formula, method, remark, density [g/cc]
amorphous Hf59Al29Ti12 oxide, ML-r2SCAN+rVV10, a learned potential made the glass, 7.41
amorphous (Al₀.₅₇Sc₀.₄₃)₂O₃, ML-r2SCAN+rVV10, a learned potential made the glass, 3.44
amorphous Nb-La-O (cation ratio Nb:La = 90:10), ML-r2SCAN+rVV10, a learned potential made the glass, 4.45
amorphous lead tellurium oxide (Pb₀.₆₂Te₀.₃₈O₁.₃₈), ML-r2SCAN+rVV10, a learned potential made the glass, 7.24
amorphous hafnium lanthanum lead oxide (Hf₀.₄₄La₀.₄₂Pb₀.₁₄O₁.₆₅), ML-r2SCAN+rVV10, a learned potential made the glass, 7.88
amorphous Sn37In15Te48, ML-r2SCAN+rVV10, a learned potential made the glass, 5.94
amorphous Si47As41Sr12 oxide, ML-r2SCAN+rVV10, a learned potential made the glass, 3.30
amorphous Zn55Si29Ga16 oxide, ML-r2SCAN+rVV10, a learned potential made the glass, 4.33
amorphous ITZO (Sn:Zn:In = 58:31:11), ML-r2SCAN+rVV10, a learned potential made the glass, 6.42
amorphous La55Nb39Hf6 oxide, ML-r2SCAN+rVV10, a learned potential made the glass, 5.88
"amorphous Co-Ti-B (11 at.% Ti and 10 at.% B, balance Co)", ML-r²SCAN, a learned potential made the glass, 8.08
amorphous tungsten zinc tin indium oxide (W₀.₃₃Zn₀.₃₂Sn₀.₂₄In₀.₁₁O₁.₉₅₅), ML-r2SCAN+rVV10, a learned potential made the glass, 6.41
amorphous silicon boron hafnium oxide (Si₀.₅₈B₀.₃₇Hf₀.₀₅O₁.₈₁₅), ML-r2SCAN+rVV10, a learned potential made the glass, 2.38
amorphous Ge43As19Te38, ML-r2SCAN+rVV10, a learned potential made the glass, 5.35
amorphous barium indium aluminum oxide (Ba₀.₆₁In₀.₃Al₀.₀₉O₁.₁₉₅), ML-r2SCAN+rVV10, a learned potential made the glass, 5.66
"amorphous Ca-Mg-Zn-W (25 at.% Mg, 19 at.% Zn and 17 at.% W, balance Ca)", ML-r²SCAN, a learned potential made the glass, 3.82
"amorphous La-Ti-Hf-B (13 at.% Ti, 10 at.% Hf and 8 at.% B, balance La)", ML-r²SCAN, a learned potential made the glass, 6.57
amorphous silicon potassium boron oxide (Si₀.₅₈K₀.₃B₀.₁₂O₁.₄₉), ML-r2SCAN+rVV10, a learned potential made the glass, 2.20
"amorphous Se-Ge-P (32 at.% Ge and 3 at.% P, balance Se)", ML-r2SCAN+rVV10, a learned potential made the glass, 4.10
amorphous Si₃₂.₆La₉.₂O₁₆.₉N₄₁.₄, ML-r2SCAN+rVV10, a learned potential made the glass, 3.93
"amorphous Fe-P-Co (17 at.% P and 9 at.% Co, balance Fe)", ML-r²SCAN, a learned potential made the glass, 7.32
amorphous Hf₂₉.₃Ge₆.₄O₅₀.₂N₁₄.₁, ML-r2SCAN+rVV10, a learned potential made the glass, 8.87
amorphous Al65Fe35 oxide, ML-r2SCAN+rVV10, a learned potential made the glass, 3.82
amorphous aluminum gallium tin oxide (Al₀.₄₇Ga₀.₃₈Sn₀.₁₅O₁.₅₇₅), ML-r2SCAN+rVV10, a learned potential made the glass, 4.64
amorphous Si₄₂.₄O₃.₅N₅₄.₂, ML-r2SCAN+rVV10, a learned potential made the glass, 3.03
amorphous lanthanum boron yttrium silicon oxide (La₀.₄B₀.₂₇Y₀.₂₅Si₀.₀₈O₁.₅₄), ML-r2SCAN+rVV10, a learned potential made the glass, 5.04
amorphous Fe58B15Ta20Ga7, ML-r²SCAN, a learned potential made the glass, 10.20
amorphous La49Cu27Si24 oxide, ML-r2SCAN+rVV10, a learned potential made the glass, 5.42
amorphous magnesium silicon oxide (Mg₀.₆₉Si₀.₃₁O₁.₃₁), ML-r2SCAN+rVV10, a learned potential made the glass, 2.89
amorphous Zr-Ba-Ti-O (cation ratio Zr:Ba:Ti = 86:10:4), ML-r2SCAN+rVV10, a learned potential made the glass, 5.39
amorphous aluminum silicon yttrium oxide (Al₀.₄₂Si₀.₄₁Y₀.₁₇O₁.₇₀₅), ML-r2SCAN+rVV10, a learned potential made the glass, 3.16
amorphous indium tungsten zinc oxide (In₀.₅W₀.₃₇Zn₀.₁₃O₁.₉₉), ML-r2SCAN+rVV10, a learned potential made the glass, 6.65